- FeP4 (iron tetraphosphide) [C2/c]: ML-r2SCAN meta-GGA mean electron effective mass 0.91 m_e